Note: every value here is a machine-learned estimate of the named method's result; none was calculated or measured. Some random noise has been added.

The estimated r2SCAN result for the bulk-to-interface transfer energy (dopant energy at the best interface site minus that in the semiconductor) of the Al/Si(110) interface with the S interstitial (remark: an idealized interface) is -3.72 eV.
[estimated HSE06] The defect-pair binding energy (all species neutral, positive for attraction) for SiGe, ordered as zinc blende (the real alloy is random) containing Ni at a site normally held by Ge and interstitial Cr as nearest neighbours is about 1.8 eV.
Evaluating the relaxed work of separation (cost per unit area of detaching the film, with the impurity on the more favourable face) for Au(111) on Ta-ended ε-Fe2N-type Ta2N(0001) with 1.1e15 N atoms per square centimetre trapped beneath the film (remark: this method has passed no lab check, and failed one on pairs that react) with estimated r2SCAN+rVV10 gives 0.65 J/m².
Modelling Cd(0001) in contact with Ti2N(110) (anti-rutile structure) across an interface containing 0.43 ML of S (remark: not checked against measurements) with estimated r2SCAN, one finds that the relaxed work of adhesion is 0.9 J/m2.
Property: defect-defect binding energy; system: the Te-on-P substitution with the As-on-P substitution as its nearest neighbour in zinc-blende InP (remark: all defects neutral); estimated HSE06 value: about 0.7 eV.
Note on the Nb interstitial held at the dopant-decorated vacancy Te2V in Ge (remark: all defects neutral): incremental interstitial binding energy with estimated HSE06 is about 2.1 eV.
The estimated r2SCAN minimum segregation energy (interface minus semiconductor interior, at the most favourable site) for an extra Zr atom between lattice sites at the interface of amorphous Hf0.7Ga0.3O1.85 on SiGe3(001) (remark: an idealized interface; a learned potential made the glass) is -5.72 eV.
Here the binding energy (cost of moving the two defects far apart, all species neutral) for S substituting for O adjacent to interstitial Ag in GeO2 (P42/mnm) is given by estimated HSE06 as 0.01 eV.
Using estimated r2SCAN, we find that the segregation energy for an interface between TiB (relaxed from COD 9008946) and Si(001) containing an interstitial Li atom (remark: an idealized interface) is -0.29 eV.
When the Sb(0001)/W2B(101) (CuAl2 structure) junction incorporating an amount of F equivalent to 1/2 ML (remark: this method has passed no lab check, and failed one on pairs that react) is treated with estimated r2SCAN+rVV10, the film-substrate work of separation (including relaxation, with the impurity remaining on the surface where it is more stable) is 1.2 J/m².
The estimated HSE06 prediction for the pair binding strength (energy by which the neutral pair lies below its separate neutral constituents) of tetragonal SrTiO3 in which a vacancy left by a missing Ti atom has captured an extra N atom between lattice sites is 3.6 eV.
The interstitial-to-cluster binding energy that estimated HSE06 assigns to the dopant-decorated vacancy Al3V in Ge (Fd-3m) with the W interstitial attached (remark: all defects neutral) is 3.01 eV.
In this work, the film-substrate work of separation (including relaxation, with the impurity remaining on the surface where it is more stable) for the Cd(0001)/tetragonal zirconia-type HfO2(001) interface with Cr at 12.3 atoms per nm² (remark: not checked against measurements) at the estimated r2SCAN level is 1.6 J/m².
With the estimated r2SCAN functional, the segregation energy (final minus initial energy as the dopant leaves the semiconductor interior for the best interface site) for interstitial N at an interface site in the Au/Ge(111) stack (remark: an idealized interface) works out to -0.6 eV.
